Neural-network predictions for possibly hypothetical materials:

[ML-r²SCAN] (131)-oriented TiNb surface (Cmmm): surface energy = 2.09 J/m2
[ML-r²SCAN] HfVAl (Imma), (211) surface: surface energy = 2.04 J/m2
[ML-r²SCAN] (110)-oriented NiNSe surface (P21/c): surface energy = 0.26 J/m2
[ML-r2SCAN+rVV10] Cu6RuTe8 (P-3m1), (0001) surface: surface energy = 0.30 J/m2
[ML-r2SCAN+rVV10] HgAl2S4 (I-4), (102) surface: surface energy = 0.72 J/m2
[ML-r²SCAN] (211)-oriented TlGe23 surface (Pm-3n): surface energy = 0.87 J/m2
[ML-r²SCAN] HgGaAlSnAs4 (Pc), (100) surface: surface energy = 0.54 J/m2
[ML-r²SCAN] (001)-oriented Zr3Mn4Si4 surface (Immm): surface energy = 2.06 J/m2
[ML-r2SCAN+rVV10] (110)-oriented Cd2P6O17 surface (P21/c): surface energy = 0.68 J/m2
[ML-r²SCAN] CaOsB2 (Pnma), (100) surface: surface energy = 1.71 J/m2
[ML-r²SCAN] (102)-oriented TbZnSnGe surface (P4/nmm): surface energy = 0.85 J/m2
[ML-r²SCAN] Ba5Cu6 (P3m1), (10-10) surface: surface energy = 0.42 J/m2
[ML-r2SCAN+D4] Ag2HfBr6 (R-3), (02-21) surface: surface energy = 0.17 J/m2
[ML-r2SCAN+rVV10] Ag2MgCS4 (I-42m), (101) surface: surface energy = 0.46 J/m2
[ML-r2SCAN+rVV10] Sb15CH64 (P1), (001) surface: surface energy = 0.09 J/m2
[ML-r²SCAN] Ti2WO7 (C2/c), (10-1) surface: surface energy = 0.75 J/m2